Machine-learning estimates, not calculations

estimated DFT-r2SCAN run on hexagonal silicon carbide in P63mc, Co_i migration, 4H, q = +2 finished: migration barrier = 2.36 eV
ML-DFT-HSE06 run on h-boron nitride in P63/mmc, Be_B–Hf_B center finished: binding energy Eb (> 0 is attractive) for Fermi level at the conduction band minimum = -0.18 eV
ML-predicted DFT-HSE06 run on gallium arsenide, Cu_Ga–Na_Ga center (remark: shallow levels aren't counted) finished: (−/0) acceptor level above the valence band = 0.22 eV
estimated DFT-HSE06 run on monoclinic HZO in Pc, Re_Zr–Si_Hf center, ordered arrangement of the alloy atoms finished: binding energy Eb (> 0 is attractive) for Re_Zr^3+ + Si_Hf^+ ⇌ (Re_Zr–Si_Hf)^4+ = 0.14 eV
ML-DFT-HSE06 run on C-type yttrium oxide, S_O–W_Y center (remark: shallow levels aren't counted) finished: (+/2+) double donor level below the conduction band = 2.75 eV
ML-estimated DFT-HSE06 run on aluminum nitride, Cl_N–Y_Al center (remark: shallow levels aren't counted) finished: (+/2+) double donor level above the valence band = 4.6 eV
surrogate DFT-HSE06 run on monoclinic hafnium oxide, Na_Hf–Va_Hf center finished: binding energy Eb (> 0 is attractive) for Fermi level at the host's own trapped hole's level = 0.29 eV
ML-predicted DFT-r2SCAN run on cubic YAG in Ia-3d, Sn_i migration, garnet, q = 0 finished: migration barrier = 0.73 eV